Estimates, from a fitted model

# ML-estimated lattice constant a [angstroms]; ML-estimated thermal conductivity [W/(m K)]
LuRe2Sn1.94Au0.06 (I4/mmm): 5.109, 10.5
As3FPb5S9 (P6_3/m): 9.32, 0.55
Ba(TeSn)2 (P4/nmm): 5.565, 7.6
O5I4 (I4/m): 10.55, 1.63
AgZnAl3H12 (R3): 8.06, 2.08
KEu2CI3N2 (Fd-3m): 9.33, 1.30
Mg1.98Co0.02Ge0.8Sn0.2 (Fm-3m): 6.88, 3.54
Pd1.75Mn0.25Si (P-62m): 7.66, 11.0
TlInSe3 (P6_1): 7.48, 0.53
BaCoPF (P4/nmm): 4.060, 7.5
Si18H4Sr12Tl (Im-3): 8.75, 1.83
Rb3Zn2F7 (I4/mmm): 4.074, 2.25
K2Pd(OCl)2 (I4/mmm): 5.967, 1.82
CeSi5 (P6/mmm): 6.48, 14.1
Zn4Ge4Pb4N4ClO28 (I4/m): 9.48, 0.98
CaIn2Se4 (Fd-3m): 10.08, 1.42
Rb2KAuF6 (I4/mmm): 7.22, 0.91